Crystal & Space group & Theory & Resistivity–mean free path product (ρλ) [×10⁻¹⁶ Ω m²] \\
\hline
americium chromium oxide (Am$_2$Cr$_2$O$_7$) & Fd$\bar{3}$m, No. 227 & ML-r²SCAN & 46.1 \\